Machine-learning estimates, not calculations

Q: What does surrogate r2SCAN+rVV10 give for Ir3Si4 (100) [Pnma] with an Ag (111) [Fm-3m] overlayer?
A: The work of separation is 2.19 J/m².

Task: estimate the surrogate r2SCAN+rVV10 result for Pt (110) [Fm-3m] with a Mo3Ga (110) [Pm-3n] overlayer.
Answer: work of separation 6.26 J/m²

Q: What does surrogate r2SCAN+rVV10 give for Pm-3m ScRh3(110) on P-3m1 Ta2C(01-11)?
A: The work of separation is 4.9 J/m².

Task: estimate the surrogate r2SCAN+rVV10 result for Cd (10-11) [P6_3/mmc] with a Cu6Sn5 (100) [C2/c] overlayer.
Answer: work of separation 1.53 J/m²

Task: estimate the surrogate r2SCAN+rVV10 result for I4/mmm In(101) on Cmce Ga(111).
Answer: work of separation 1.24 J/m²

Q: What does surrogate r2SCAN+rVV10 give for Mg2SiO4 (100) [Pnma] with a SmRh (110) [Pm-3m] overlayer (remark: this method failed a lab check: work of separation)?
A: The work of separation is 1.55 J/m².

Q: What does surrogate r2SCAN+rVV10 give for RbBr (110) [Fm-3m] with an YCu5 (10-10) [P6/mmm] overlayer (remark: this method failed a lab check: work of separation)?
A: The work of separation is 0.44 J/m².

Q: What does surrogate r2SCAN+rVV10 give for Mo (111) [Im-3m] with a Nb5N6 (0001) [P6_3/mcm] overlayer?
A: The work of separation is 3.02 J/m².

Task: estimate the surrogate r2SCAN+rVV10 result for Tl2PtCl6 (111) [Fm-3m] with a CoAl (111) [Pm-3m] overlayer (remark: this method failed a lab check: work of separation).
Answer: work of separation 1.49 J/m²

Task: estimate the surrogate r2SCAN+rVV10 result for Os (0001) on MgTiO3 (0001) (remark: this method failed a lab check: a work of adhesion's change between two substrates).
Answer: work of separation 0.91 J/m²

Task: estimate the surrogate r2SCAN+rVV10 result for V2B3 (010) [Cmcm] with a Ti3AlN (100) [Pm-3m] overlayer.
Answer: work of separation 6.16 J/m²

Q: What does surrogate r2SCAN+rVV10 give for ZrIr3 (110) [Pm-3m] with a Ta2Se3 (10-1) [P2_1/m] overlayer?
A: The work of separation is 2.1 J/m².

Q: What does surrogate r2SCAN+rVV10 give for LaRh (010) [Cmcm] with a TiN (100) [Fm-3m] overlayer?
A: The work of separation is 1.21 J/m².

Task: estimate the surrogate r2SCAN+rVV10 result for CaZn2P2 (10-11) [P-3m1] with a Si (100) [Fd-3m] overlayer.
Answer: work of separation 1.2 J/m²

Q: What does surrogate r2SCAN+rVV10 give for Cu6Sn5 (100) [C2/c] with a TaAs (001) [I4_1md] overlayer?
A: The work of separation is 3.16 J/m².

Task: estimate the surrogate r2SCAN+rVV10 result for Ta (110) [Im-3m] with a Sr2Ru3O10 (100) [C2/m] overlayer.
Answer: work of separation 4.1 J/m²

Q: What does surrogate r2SCAN+rVV10 give for ZrSiO4 (100) [I4_1/amd] with a HfPdSn (100) [F-43m] overlayer?
A: The work of separation is 1.36 J/m².

Q: What does surrogate r2SCAN+rVV10 give for P21/m MoTe2(001) on Pnnm PtO2(010) (remark: this method failed a lab check: work of separation)?
A: The work of separation is 0.53 J/m².

Task: estimate the surrogate r2SCAN+rVV10 result for ZrB12 (110) [Fm-3m] with a Hf5Te4 (100) [I4/m] overlayer.
Answer: work of separation 1.99 J/m²

Task: estimate the surrogate r2SCAN+rVV10 result for RbAu (110) [Pm-3m] with a PtP2 (110) [Pa-3] overlayer.
Answer: work of separation 1.12 J/m²

Q: What does surrogate r2SCAN+rVV10 give for F-43m YNiBi(110) on P4/nmm BaHCl(001)?
A: The work of separation is 0.47 J/m².

Q: What does surrogate r2SCAN+rVV10 give for Mo3Ge (100) [Pm-3n] with a ZrTe (10-10) [P-6m2] overlayer?
A: The work of separation is 1.73 J/m².

Task: estimate the surrogate r2SCAN+rVV10 result for KDyS2 (0001) [R-3m] with a PdTe (0001) [P6_3/mmc] overlayer (remark: this method failed a lab check: work of separation).
Answer: work of separation 0.43 J/m²

Task: estimate the surrogate r2SCAN+rVV10 result for Al2O3 (01-12) [R-3c] with a SmSI (0001) [R-3m] overlayer.
Answer: work of separation 0.28 J/m²